Approximate values: calculated results with some random noise added.

Note that the approximate HSE E_bind for neutral defects (positive if bound) for Al replacing Zr adjacent to Si replacing Zr in monoclinic O2Zr is about 0.66 eV.
In the approximate HSE description of La replacing Zr adjacent to La replacing Zr in ordered Hf0.5Zr0.5O2 (Pc, monoclinic, an ordered alloy) (remark: La_Zr–La_Zr(0) has rearranged away from the named sites; the host may rearrange around La_Zr–La_Zr(0)), the E_bind for neutral defects (positive if bound) is 1.05 eV.
The approximate HSE functional places the E_bind for neutral defects (positive if bound) for an O vacancy adjacent to interstitial H in Cu2O (Pn-3m, cubic) at -0.21 eV.
Next is interstitial H adjacent to interstitial H in zinc-blende AsGa, where approximate HSE puts the E_bind for neutral defects (positive if bound) at 2.88 eV.
For substitutional Si adjacent to substitutional Si in diamond-cubic Ge, we find the approximate HSE E_bind for neutral defects (positive if bound) to be -0.58 eV.
Checked the approximate HSE E_bind for neutral defects (positive if bound) for Na replacing Cu adjacent to Zn replacing Cu in cuprite (Cu2O) and got 0.31 eV.
We consider Sc replacing Al adjacent to a N vacancy in wurtzite AlN, for which the approximate HSE E_bind for neutral defects (positive if bound) is 0.95 eV.
Question: For Al replacing La adjacent to Hf replacing La in A-type La2O3 (remark: a level of Hf_La(0) may be missing), what is the E_bind for neutral defects (positive if bound) in approximate HSE? Answer: about -0.11 eV.
Q: What is the approximate HSE E_bind for neutral defects (positive if bound) for substitutional B adjacent to substitutional In in diamond cubic Si? A: 0.72 eV.
